crystalline Nb3ZrN4/HfSiO4 gate stack / ML-r2SCAN (remark: a learned potential made the glass) / unrelaxed work of separation 0.98 J/m²
monoclinic Si10H6O4 (space group P21/c, #14) / ML-HSE06 / predicted band gap 2.50 eV
orthorhombic TlPdCl3 (space group Ibam, #72) / ML-r²SCAN+rVV10 / hole mass 1.33 m_e
tetragonal Zr3Pd12In (space group P4/mmm, #123) / ML-r2SCAN / plasma frequency 2.73 eV
Nb3Te2 (space group I4/mmm) / ML-PBEsol / resistivity at 300 K 29.8 μΩ cm
orthorhombic CaNb2O4 (space group Pbcm, #57), N at the O position, in the growth that favours it most / ML-r²SCAN with HSE06 band edges (remark: further charges may be stable) / formation energy with Fermi level in mid gap 0.11 eV
triclinic Na2InBiSb2Te9 (space group P-1, #2) / ML-r²SCAN and r²SCAN+rVV10 / static dielectric constant 36.8
defect pyrochlore PbTcO3 / ML-r2SCAN / predicted band gap 0.83 eV
tetragonal Ni9Ge4B2 (space group I-42m, #121) / ML-r2SCAN / resistivity at 300 K 32.6 μΩ cm
Na2AlSi3As3 (space group Imm2) / ML-r2SCAN / predicted band gap 0.71 eV
rhombohedral Na2Ca3Ta2O9 (space group R32, #155) / ML-r2SCAN / electron effective mass 0.84 m_e
a-(Ta2O5)0.622(GeO2)0.319(Ga2O3)0.059 / ML-r²SCAN+rVV10 (remark: a learned potential made the glass) / Young's modulus 85 GPa